Provenance: each value below was estimated by a machine-learned model emulating the named method, and none was calculated or measured. Some random noise has been added.

Q: What is the estimated r2SCAN+rVV10 film-substrate work of separation (including relaxation, with the impurity remaining on the surface where it is more stable) for CoAl(110) deposited over an amount of hydrogen equivalent to 2/3 ML on C54-type TiSi2(111) (remark: this method has passed no lab check, and failed one on pairs that react)? A: 1.5 J/m2.
Applied to the Li_La–Hf_i complex in hexagonal La2O3 (P-3m1, #164), estimated HSE06 hybrid DFT gives the binding energy (positive if bound) for neutral defects as about 7.1 eV.
Within estimated HSE06 hybrid DFT, the pair binding energy for neutral defects (positive means attraction) for the complex formed by substitutional Hf on the Ti site and substitutional Ca on the Sr site in tetragonal strontium titanate (I4/mcm) comes to 0.87 eV.
Here the best-site segregation energy (interface minus semiconductor interior) for the YGa6 (relaxed from COD 1523759)/SiGe(001) heterointerface hosting the Mg_Si substitutional defect (remark: an idealized interface) is given by estimated r2SCAN meta-GGA as -1.74 eV.
The entry for the (As(Zn) + N(Te)) complex in cubic ZnTe records the estimated HSE06 hybrid DFT complex binding energy (neutral defects, energy cost of separating the pair) as 2.43 eV.
Estimated bulk-to-interface transfer energy (dopant energy at the best interface site minus that in the semiconductor) for the aluminum interstitial in the interfacial region of V3B2/Si(001) (remark: an idealized interface) (estimated r2SCAN meta-GGA): -2.4 eV.
When the (Fe(Ge) + S(i)) complex in zinc blende Si0.5Ge0.5 (chemically ordered alloy) is treated with estimated HSE06 hybrid DFT, the E_b for neutral pair from neutral constituents (positive means attraction) is 1.1 eV.
